| compound | theory | remark | unrelaxed interfacial separation energy per unit area [J/m^2] |
|---|---|---|---|
| crystalline Ti3HfN4 on amorphous HfO2 | ML-r2SCAN meta-GGA | a learned potential made the glass | 2.0 |